Surrogate-model predictions

| Compound | System | Theory | Remark | Result |
|---|---|---|---|---|
| rutile SnO2 | Zn substituting for Sn with an extra F atom between lattice sites as its nearest neighbour | surrogate HSE06 | shallow levels aren't counted | transition level above valence band (-2/-3) 2.23 eV |
| wurtzite GaN | scandium on the gallium site paired with a nitrogen interstitial | ML-predicted HSE06 | shallow levels aren't counted | +2/+1 ionization level above the VBM 0.4 eV |